# Surrogate-model predictions for known or invented materials

ML-r2SCAN gives Sr4Ca2MgO7 [Pmmn] a static k value of 21.1.

an ML model of the study of adsorption in HSE06 (starting from r2SCAN's structures) gives Ru₂Sn₃(112) [P-4c2, #116] a sulfur adsorption energy calculated with the HSE06 hybrid functional of -1.43 eV.

ML-r2SCAN+rVV10 predicts that amorphous silicon tungsten oxynitride (Si₀.₆₂W₀.₃₈O₀.₆₂₉N₁.₁₆₈) (remark: a learned potential made the glass) has a per-atom formation energy of -1.45 eV/atom.

ML-r2SCAN+rVV10 with HSE06 band edges predicts that monolayer molybdenum ditelluride contacted by thallium(10-10) (remark: this method failed a lab check) has a Schottky barrier height for electrons of 0.37 eV.

ML-HSE06 gives a-Te₀.₄₃Sb₀.₄Si₀.₀₉Ga₀.₀₈ (remark: a learned potential made the glass) a predicted bandgap without tail states of 1.31 eV.

ML-r2SCAN gives NdIrC₂ [Amm2, #38] a Drude plasma energy ħΩ_p of 2.62 eV.

ML-HSE06 gives NaNd₁₀Y₃O₂₀ [R-3, #148] an ε_inf of 3.63.

ML-r2SCAN+rVV10 predicts that Pd(001) on NbC(001) (rock salt structure) (remark: this method failed a lab check) has a W_sep of 3.24 J m-2.

ML-r2SCAN+U gives ScGa₂MoO₆ [C2/c, #15] a bulk elastic modulus of 177 GPa.

ML-r2SCAN+rVV10 predicts that C7H12Cl2O2 [P-1] has a shear modulus of 5.5 GPa.

ML-r2SCAN gives the amorphous alumina–crystalline Ag₃Pt interface (remark: a learned potential made the glass; this method failed a lab check) an EWF of 4.76 eV.

ML-r2SCAN+rVV10 with HSE06 band edges predicts that Cs₂HgO₂(001) [I4/mmm] deposited on gallium antimonide (110) [F-43m] has a valence-band offset (film minus the substrate) of -0.12 eV.

ML-r2SCAN gives Mg₈AgIn₂(010) [C2/m, #12] a γ_surf of 0.70 J m-2.

ML-r2SCAN+rVV10 with HSE06 band edges gives Cmcm Zr3AlN(010) on Ia-3 In2O3(110) (remark: this method failed a lab check) a Schottky barrier height for electrons of -0.58 eV.

ML-r2SCAN with HSE06 band edges predicts that the V(F) defect in NaAuF₄ [C2/c, #15] (remark: further charges may be stable) has a (0/-1) CTL above the VBM of 4.05 eV.

ML-r2SCAN+rVV10 gives F-43m AlP(110) on F-43m CuI(110) (remark: this method failed a lab check) a W_sep of 0.76 J m-2.

ML-r2SCAN predicts that Mg₆SiMo₃S₃O₂₀(130) [Cmcm, #63] has a VBM depth below vacuum of 4.65 eV.

ML-r2SCAN+rVV10 gives the silver(001)–B-ended CuAl2-structured ditungsten boride (001) interface (remark: this method failed a lab check) a W_sep of 2.39 J m-2.

ML-r2SCAN gives Bi₂OTe₂ [C2/m, #12] a clamped-ion permittivity ε∞ computed with the r2SCAN functional of 13.8.

ML-HSE06+SOC gives the junction between InₓGa₁₋ₓAs (x = 0.5625) and Al₀.₅Ga₀.₅As₀.₃₇₅Sb₀.₆₂₅, pseudomorphic on InP(110) (remark: this method failed a lab check) a valence-band offset (first layer minus the second layer) of -0.31 eV.

ML-r2SCAN gives Zr and Ga on each other's sites in CaZr2Ga2Ir2 [Pnma] (charge: 0) a swap energy ΔE_swap for two nearby atoms of 1.54 eV.

ML-r2SCAN gives Hg₂GeSiP₄(100) [I-4, #82] a γ_surf of 0.71 J m-2.

ML-r2SCAN predicts that HfMgCr₃AgS₈(100) [P2/m, #10] (from the bulk band edges) has a VBM depth below vacuum of 5.56 eV.

ML-r2SCAN with HSE06 band edges gives the V(Al) defect in YAl₇N₈ [Cm, #8] (remark: further charges may be stable) a (0/-1) CTL above the VBM of 1.55 eV.